Machine-learning estimates, not calculations

{"compound": "α-Ge", "system": "Ga on Ge's site next to interstitial Ni", "method": "estimated HSE06", "equilibrium binding energy at the conduction band's bottom [eV]": 0.11}
{"compound": "polar orthorhombic HfO2", "system": "manganese interstitial beside a fluorine atom occupying an oxygen site", "method": "ML-estimated HSE06", "binding energy evaluated at mid-gap [eV]": -0.1}
{"compound": "diamond cubic Si", "space_group": "Fd-3m", "system": "Cu on Si's site next to Sb on Si's site", "method": "ML-HSE06", "binding energy (attraction positive) for Cu_Si(-2) + Sb_Si(+1) → Cu_Si–Sb_Si(-1) [eV]": 1.21}
{"compound": "α-quartz SiO2", "space_group": "P3221", "system": "Se-on-O substitution paired with a single Hf atom replacing Si at nearest-neighbour distance", "method": "ML-HSE06", "binding energy in the neutral charge state [eV]": 0.08}
{"compound": "wurtzite GaN", "system": "Cd-on-Ga substitution with C at an interstitial site as its nearest neighbour", "method": "ML-estimated HSE06", "complex binding energy, Cd_Ga(-1) + C_i(+2) → Cd_Ga–C_i(+1) [eV]": 1.58}
{"compound": "monoclinic ZrO2", "system": "Al in place of one Zr atom next to a Mn interstitial", "method": "ML-predicted HSE06", "defect-pair binding energy for Al_Zr(-1) + Mn_i(+1) → Al_Zr–Mn_i(0) [eV]": 1.14}
{"compound": "cubic BAs", "space_group": "F-43m", "system": "F_i-N_i complex", "method": "ML-predicted HSE06", "binding energy (positive if they attract) (between neutral defects) [eV]": 1.93}
{"compound": "sinoite (Si2N2O)", "system": "interstitial vanadium atom complexed with Se at the O position", "method": "ML-estimated DFT-HSE06", "binding energy (Fermi level at the conduction band minimum, energy cost of separating the pair) [eV]": 0.35}
{"compound": "HfZrO4", "space_group": "Pc", "system": "La_Hf substitutional defect next to substitutional Be on the Hf site, an ordered alloy", "method": "ML-estimated HSE06", "binding energy (positive if they attract) (Fermi level at mid-gap) [eV]": 0.22}
{"compound": "β-Ga2O3", "system": "Mo on Ga's site next to interstitial Li", "method": "ML-estimated HSE06", "binding energy associated with Mo_Ga(+2) + Li_i(+1) → Mo_Ga–Li_i(+3) [eV]": -0.71}
{"compound": "crystalline InGaZnO4, with Ga and Zn ordered in rows", "system": "complex of Ti replacing an In atom and a Be interstitial", "method": "estimated HSE06", "binding energy (positive if they attract) (Fermi level at the valence band's top) [eV]": -0.61}
{"compound": "4H-SiC", "system": "1NN complex of Sc at a site normally held by Si with Cl on the C sublattice", "method": "surrogate HSE06", "binding energy with pair and constituents neutral [eV]": 3.44}
{"compound": "hafnon (HfSiO4)", "system": "interstitial Co next to interstitial H", "method": "ML-predicted HSE06", "binding energy, neutral complex from neutral partners [eV]": 3.23}
{"compound": "alpha-quartz GeO2", "space_group": "P3121", "system": "Zr replacing a Ge atom beside a Sr atom occupying a Ge site", "method": "ML-predicted HSE06", "association energy for Sr_Ge(-1) + Zr_Ge(0) → Sr_Ge–Zr_Ge(-1) [eV]": 0.54}
{"compound": "c-In2O3", "system": "nearest-neighbour pair of the F_i defect and Nb at a site normally held by In", "method": "estimated HSE06", "stabilization energy of the pair in Nb_In(+2) + F_i(-1) → Nb_In–F_i(+1) [eV]": 1.01}
{"compound": "wurtzite AlN", "space_group": "P63mc", "system": "germanium atom occupying an aluminum site next to a Mn_Al substitution", "method": "surrogate HSE06", "binding energy (positive if they attract) (between neutral defects) [eV]": 3.54}
{"compound": "θ-Al2O3", "system": "Fe_Al-W_Al pair", "method": "ML-HSE06", "pair binding energy at total charge +1 [eV]": 0.25}
{"compound": "c-BN", "system": "Y-on-B substitution directly beside an interstitial Ni atom", "method": "estimated HSE06", "binding energy, neutral complex from neutral partners [eV]": 0.82}
{"compound": "zinc-blende GaAs", "space_group": "F-43m", "system": "Be on Ga's site next to interstitial H", "method": "ML-predicted HSE06", "binding energy (positive if they attract) (Fermi level at the conduction band's bottom) [eV]": -0.12}